Calculated results with some random noise added

zinc-blende InP, substitutional O on the P sublattice
functional: approximate HSE06
remark: at or just beyond a band edge in HSE06
transition level above valence band (0/-1): 1.22 eV

polar orthorhombic HfO2, N on O's site next to Si on Hf's site
functional: approximate HSE06
remark: some electrons of N_O–Si_Hf(-2) may be the host's own; some electrons of N_O–Si_Hf(-3) may be the host's own
ε(-2/-3) referenced to the valence band edge: 5.81 eV